Values estimated by a neural network

Crystal & Space group & Theory & ε$_s$ \\
\hline
InAl$_6$N$_7$ & P6$_3$, No. 173 & ML-r2SCAN meta-GGA & 8.7 \\
TiSi8N12 & P21/m & ML-r2SCAN meta-GGA & 10.0 \\
Sc$_3$BSe$_6$ & P$\bar{6}$m2, No. 187 & ML-r2SCAN and r2SCAN+rVV10 & 14.6 \\
CaSc$_2$O$_4$ & Cmcm, No. 63 & ML-r2SCAN meta-GGA & 20.8 \\
Ni$_2$CuO$_3$ & Immm, No. 71 & ML-PBEsol+U & 14.4 \\
PtVSbS$_6$ & P2/c, No. 13 & ML-r2SCAN meta-GGA & 17.8 \\
RbSnIO$_6$ & P312, No. 149 & ML-HSE06 hybrid DFT & 6.6 \\
BaNaAl$_2$B$_3$S$_9$ & Fmm2, No. 42 & ML-r2SCAN and r2SCAN+rVV10 & 8.2 \\
Bi2SiSe4 & R-3m & ML-r2SCAN and PBEsol+U & 166 \\
Ba$_3$Bi(GdO$_3$)$_3$ & R$\bar{3}$, No. 148 & ML-r2SCAN meta-GGA & 32.9 \\
Ba$_3$InN$_3$ & P6$_3$/m, No. 176 & ML-r2SCAN meta-GGA & 20.8 \\
Co$_2$P$_4$S$_{13}$ & P$\bar{1}$, No. 2 & ML-r2SCAN+rVV10 and HSE06 & 7.7 \\